A fitted model's guesses (not calculations):

When Ti3C2As in P-3m1 is calculated with ML-DFT (r2SCAN), the shear modulus is 116 GPa.

We ran ML-DFT (r2SCAN) on the Gd3Si5/cadmium telluride (001) interface and found that its interface energy is -0.1 J/m².

We ran ML-r2SCAN with HSE06's shift on amorphous Si87Al13 oxynitride with 37% N (remark: a learned potential made the glass; this method failed a lab check) and found that its predicted Tauc gap is 5.5 eV.

We ran ML-DFT (r2SCAN) on the (101) surface plane of NdRhIn5 in P4/mmm and found that its adsorption energy of F by r2SCAN is -1.9 eV.